Within ML-DFT-r2SCAN, F8K2Mg3 [C2/m, #12] is found to have an electron density-of-states effective mass of 0.57 m_0. Within ML-DFT-r2SCAN, Ba2Ga3Ge4La [P-4m2, #115] is found to have an ε2^inter(1.25 eV) of 21.1. S4TiZr [P2/c, #13] was studied in ML-DFT-r2SCAN, where its Young's modulus equals 66 GPa. HfCu2Se10 [Fmmm] was studied in ML-DFT-r2SCAN, where its predicted Eg^SOC equals 0.21 eV. GaRh2Zr [P4/mmm, #123] was studied in ML-DFT-r2SCAN, where its stiffness coefficient c33 equals 258 GPa. Within ML-DFT-r2SCAN, Al2FeIrRh4 [P4/mmm, #123] is found to have an ε2^inter(0.75 eV) of 31.4. Br4Cu2KNa [I222, #23] was studied in ML-DFT-r2SCAN, where its non-SOC r2SCAN band gap equals 2.49 eV. Mg4RhAg2 [R-3m] was studied in ML-DFT-r2SCAN, where its Poisson ratio (ν) equals 0.313.